ML-DFT (r2SCAN) predicts that the Hg_Ta–Ta_Hg double antisite in cubic Ta3Ti2FeHg2N4 (P4132) (charge: 0) has an energy cost of swapping two nearby atoms of 3.53 eV.
ML-DFT (r2SCAN) gives amorphous As55Ta38Y7 oxide (remark: a learned potential made the glass) a predicted bandgap with tail states of 3.55 eV.
ML-DFT (r2SCAN) gives monoclinic ordered Mg1.5Cd0.5Sc3 (P21/m) a bulk modulus K of 53 GPa.
ML-DFT (r2SCAN) gives amorphous titanium zirconium oxynitride (Zr/(Ti+Zr) = 0.41, N/(N+O) = 0.32) (remark: a learned potential made the glass) an ε_s of 31.9.
ML-DFT (r2SCAN) predicts that monoclinic ScGaO3 (Cm) has an average electron effective mass of 0.45 m_e.
ML-DFT (r2SCAN) gives tetragonal La8Hf5As (I-4) a bulk modulus K of 43.9 GPa.
an ML model of a dielectric-dependent hybrid + SOC predicts that β-ScGaO3/β-Al0.25In0.25Ga1.5O3 on β-Ga2O3(010) (remark: this method failed a lab check) has a conduction band step from β-ScGaO3 to β-Al0.25In0.25Ga1.5O3 of -1.20 eV.
ML-hybrid DFT (HSE06) gives the (10-1) surface plane of monoclinic Sr7Mg5Si8O28 (Cm) (from the bulk band edges) a valence band maximum below the vacuum level of 7.42 eV.
ML-r2SCAN with HSE06 band edges gives substitutional Si on the Ga site in tetragonal magnesium gallate (P4122) (Δμ at the growth limit of lowest defect ΔH_f) (remark: further charges may be stable) a defect formation energy with E_F halfway between the VBM and CBM of -0.52 eV.
ML-DFT (r2SCAN) predicts that the (118) surface plane of tetragonal Ta3Cu2Ir13 (I4/mmm) has a surface energy γ of 2.77 J m⁻².
ML-DFT (r2SCAN) predicts that a neutral N monovacancy in monoclinic Ca2CrN2 (C2/m) (N-rich) has a formation enthalpy of 2.85 eV.
ML-HSE06 on a learned potential's paths gives Ag interstitial migration in monoclinic Ag2SnSe3 (Cc) (ion charge: 1, path: the easiest) a diffusion barrier of 0.12 eV.
ML-hybrid DFT (HSE06) gives amorphous Sb7Ge3Se90 (remark: a learned potential made the glass) a predicted band gap E_g excluding band-tail states of 1.99 eV.
ML-DFT (r2SCAN) predicts that the (212) surface plane of tetragonal Mg3InGa4Ag8 (P4/mmm) has a work function Φ of 4.22 eV.
ML-r2SCAN+rVV10 gives amorphous Ge33Sb10Se57 (remark: a learned potential made the glass) a modulus of elasticity of 22.3 GPa.
ML-DFT (r2SCAN) gives orthorhombic Zr3AlB2 (C2221) a direction-averaged coefficient of linear thermal expansion (CLTE) at 300 K of 7.1 ppm/°C.
ML-DFT (r2SCAN) gives crystalline Ni3Pt on amorphous HfSiO4 (remark: a learned potential made the glass; this method failed a lab check) an effective gate work function φ_m,eff of 5.04 eV.
ML-DFT (r2SCAN) predicts that NaTlIr2F12 (Pnn2) has a shear modulus of 12.1 GPa.
ML-DFT (r2SCAN) predicts that trigonal PdHfF6 (P-31c) has an isotopically pure average lattice thermal conductivity at 300 K (r2SCAN, BTE) of 2.88 W m-1 K-1.
ML-r2SCAN+rVV10 gives monoclinic CaMgBr4 (C2/m) an average electron effective mass of 0.48 m_e.
ML-r2SCAN+rVV10 gives monolayer TiS3 on IrTe2 a work per unit area to rigidly separate the interface of 0.33 J m⁻².
ML-DFT (r2SCAN) gives amorphous tellurium yttrium oxynitride (Y/(Te+Y) = 0.18, N/(N+O) = 0.12) (remark: a learned potential made the glass) a predicted bandgap with tail states of 2.28 eV.
ML-DFT (r2SCAN) gives hexagonal TaTiSi (P-62m) a resistivity ρ at 300 K of 56 μΩ-cm.
ML-hybrid DFT (HSE06) predicts that substitutional Sb on the Ge site in tetragonal ZnGa2GeN4 (I-42m) (remark: further charges may be stable) has a (1+/0) thermodynamic transition level above the valence band edge of 2.96 eV.